{"formula": "K12H12N4O4Zn", "sg": "P-1, no. 2", "xc": "ML-r²SCAN+rVV10 shifted to the HSE06 gap", "Abbe number": 21.1}
{"formula": "Cs2RbTlF4", "sg": "P2/m, no. 10", "xc": "ML-r²SCAN+rVV10 shifted to the HSE06 gap", "Abbe number": 40.4}
{"formula": "C8H6EuNO8", "sg": "P-1, no. 2", "xc": "ML-r²SCAN+rVV10 shifted to the HSE06 gap", "Abbe number": 12.9}
{"formula": "RbGeH2", "sg": "C2, no. 5", "xc": "ML-r²SCAN+rVV10 shifted to the HSE06 gap", "Abbe number": 7.8}
{"formula": "Tl2AgCeBr6", "sg": "Fm-3m, no. 225", "xc": "ML-r²SCAN+U shifted to the HSE06 gap", "Abbe number": 31.0}
{"formula": "NdCuO2", "sg": "R-3m", "xc": "ML-r²SCAN shifted to the HSE06 gap", "Abbe number": 17.4}
{"formula": "RbAgO2", "sg": "Cmcm, no. 63", "xc": "ML-r²SCAN shifted to the HSE06 gap", "Abbe number": 13.7}
{"formula": "Bi3O4F", "sg": "P2_1/c, no. 14", "xc": "ML-r²SCAN shifted to the HSE06 gap", "Abbe number": 19.3}
{"formula": "Cs2LiCeBr6", "sg": "Fm-3m", "xc": "ML-r²SCAN+U shifted to the HSE06 gap", "Abbe number": 51.0}
{"formula": "In2FeH18C9N9O18", "sg": "R-3, no. 148", "xc": "ML-r²SCAN+rVV10 shifted to the HSE06 gap", "Abbe number": 37.8}
{"formula": "C14H10FeN12S2", "sg": "C2/c", "xc": "ML-r²SCAN+rVV10 shifted to the HSE06 gap", "Abbe number": 13.9}
{"formula": "Cs3NaRe6(SeN)6S8", "sg": "Pmna, no. 53", "xc": "ML-r²SCAN shifted to the HSE06 gap", "Abbe number": 7.2}
{"formula": "LaCeO2N", "sg": "P3m1, no. 156", "xc": "ML-r²SCAN shifted to the HSE06 gap", "Abbe number": 11.0}
{"formula": "C4H5GdCl2O7S", "sg": "P2_1/c, no. 14", "xc": "ML-r²SCAN+rVV10 shifted to the HSE06 gap", "Abbe number": 53.0}
{"formula": "Fr2AgBi2Br9", "sg": "P-3m1", "xc": "ML-r²SCAN+rVV10 shifted to the HSE06 gap", "Abbe number": 10.5}
{"formula": "Ba12H18O7", "sg": "P-1, no. 2", "xc": "ML-r²SCAN+rVV10 shifted to the HSE06 gap", "Abbe number": 23.7}
{"formula": "MgZr(BO3)2", "sg": "R-3", "xc": "ML-r²SCAN with independent particles and HSE06's gap", "Abbe number": 52.7}
{"formula": "CaEr2Si3O10", "sg": "P2_1/m, no. 11", "xc": "ML-r²SCAN shifted to the HSE06 gap", "Abbe number": 67}
{"formula": "C6H24I2As4O2", "sg": "P2_1/c, no. 14", "xc": "ML-r²SCAN+rVV10 shifted to the HSE06 gap", "Abbe number": 19.0}
{"formula": "Mn3Al2Cu2O8", "sg": "P2_1, no. 4", "xc": "ML-r²SCAN shifted to the HSE06 gap", "Abbe number": 9.1}
{"formula": "Ca3V4O13", "sg": "C2/c, no. 15", "xc": "ML-r²SCAN shifted to the HSE06 gap", "Abbe number": 23.2}
{"formula": "Hf2Sc6Cu4Pd3O20", "sg": "P312, no. 149", "xc": "ML-r²SCAN shifted to the HSE06 gap", "Abbe number": 12.6}
{"formula": "AgUNbS6", "sg": "P2_1/c, no. 14", "xc": "ML-r²SCAN shifted to the HSE06 gap", "Abbe number": 7.2}
{"formula": "Sr4FeNbO8", "sg": "Cmmm, no. 65", "xc": "ML-r²SCAN+U shifted to the HSE06 gap", "Abbe number": 25.2}
{"formula": "YSc6B5O18", "sg": "Cmmm, no. 65", "xc": "ML-r²SCAN shifted to the HSE06 gap + SOC", "Abbe number": 47.0}
{"formula": "CaPb3Br8", "sg": "R-3m, no. 166", "xc": "ML-r²SCAN shifted to the HSE06 gap + SOC", "Abbe number": 11.6}
{"formula": "KNa2ScH6", "sg": "R3, no. 146", "xc": "ML-r²SCAN shifted to the HSE06 gap", "Abbe number": 19.9}
{"formula": "Na3VO3Se", "sg": "R3c", "xc": "ML-r²SCAN shifted to the HSE06 gap", "Abbe number": 15.2}
{"formula": "Ga2(HAsO3)3", "sg": "P6_3/m, no. 176", "xc": "ML-r²SCAN shifted to the HSE06 gap", "Abbe number": 43.7}
{"formula": "C7H12N2O6", "sg": "P2_1, no. 4", "xc": "ML-r²SCAN+rVV10 shifted to the HSE06 gap", "Abbe number": 46.4}
{"formula": "Se8F5BrO3", "sg": "P2_1/c, no. 14", "xc": "ML-r²SCAN+rVV10 shifted to the HSE06 gap", "Abbe number": 9.0}
{"formula": "Zn2AlO2(PO4)", "sg": "C2/c, no. 15", "xc": "ML-r²SCAN shifted to the HSE06 gap", "Abbe number": 64}